Machine-learning estimates, not calculations

## α-quartz SiO₂, vacancy–N complex (V_O–Nᵢ)
ML-estimated HSE06 results
pair binding energy ((V_O–Nᵢ)²⁺ formed from V_O²⁺ + Nᵢ⁰, positive if bound): 2.11 eV